Values estimated by a neural network for real and hypothetical materials.

When I41/amd TiO2(112) on Fm-3m PbTe(100) is calculated with ML-r2SCAN+rVV10 (remark: this method failed a lab check), the ideal work of separation is 0.33 J/m2.
We ran ML-r2SCAN+rVV10 on Pm-3m LuPd (100)/Pnma Sb$_2$S$_3$ (100) (remark: this method failed a lab check) and found that its ideal work of separation is 3.09 J/m2.
We ran ML-r2SCAN+rVV10 on R-3c Al2O3(01-12) on Fm-3m CaTe(100) (remark: this method failed a lab check) and found that its ideal work of separation is 0.71 J/m2.
When Fm-3m Mg$_2$Ge (110)/Fm-3m CaTe (100) is calculated with ML-r2SCAN+rVV10 (remark: this method failed a lab check), the ideal work of separation is 0.62 J/m2.